A fitted model's guesses for known or invented materials.

monoclinic Mn2CuO5 in C2/c was studied in ML-r2SCAN+U, where its effective mass of electrons equals 1.77 m_0.
monoclinic ThRbSe2F in P21/m was studied in ML-r2SCAN+rVV10, where its effective mass of electrons equals 1.34 m_0.
Within ML-r2SCAN, AgCuF5 in P-1 is found to have an effective mass of electrons of 1.62 m_0.
monoclinic NdP5O14 in P21/c was studied in ML-r2SCAN, where its effective mass of electrons equals 0.58 m_0.
Within ML-r2SCAN+rVV10, Ag2HgCl3Br in Cm is found to have an effective mass of electrons of 0.37 m_0.
monoclinic ZrNaKS3 in P21/c was studied in ML-r2SCAN, where its effective mass of electrons equals 1.31 m_0.
Within ML-r2SCAN+rVV10, Ba2MgAs2 in Ibam is found to have an effective mass of electrons of 0.45 m_0.
cubic ScF3 in Im-3 was studied in ML-r2SCAN, where its effective mass of electrons equals 2.38 m_0.